Predictions of a model fitted to DFT for possibly hypothetical materials

According to ML-r²SCAN+U, orthorhombic Li2Mn2Ni2P2O11 (Imma, #74) has a predicted E_gap of 0.5 eV.